Estimates, from a fitted model

# ML-estimated melting point [kelvin]; ML-estimated thermal conductivity κ [W/(m K)]; ML-estimated highest optical mode frequency [cm⁻¹]; ML-estimated bulk modulus [GPa]
Rb₂SBr₆ is 800 0.65 310 16
InCl3 is 681 1.7 309 13
Cd₇Ge₃ is 619 23 166 60
Te₂MoS₇ is 699 1.7 479 20
GeF₁₅ is 147 2.0 1057 7.6
Li₅Pb₄ is 731 20 295 30
manganese germanium diphosphide is 1169 13 394 70
BaCa₂CrF₉ is 1354 1.4 565 64
ZnN₃ is 569 2.9 2159 28
Ho0.95Sc0.05Br3 is 1141 0.9 226 18
ErBi₂PS₇ is 1156 0.73 498 40
AsZn₂ is 936 9 223 63
YTa₃ is 2113 11 202 130
Eu₂₆In₉Os₈ is 1121 1.2 156 41
B13P3F30 is 258 2.1 1427 6.9
PSCl3 is 290 1.2 633 8
NdZr is 1465 12 145 50
F₃P is 184 1.7 908 5.1
GeOsO₄ is 1499 11 801 250
Ta₁₀V is 2870 32 218 200
CsSmCl₄ is 1003 0.73 250 20
YHO₂ is 1644 4.9 2318 100
ScSF is 1798 5.6 445 78
Y₃Mn₂Br₁₃ is 862 0.9 233 17